Machine-learning estimates, not calculations

Crystal; Theory; Ideal work of separation [J m⁻²]
Pm-3m RbAu(100) on P-4m2 Si3Ge(112) [diamond structure (110)]; estimated r²SCAN+rVV10; 1.54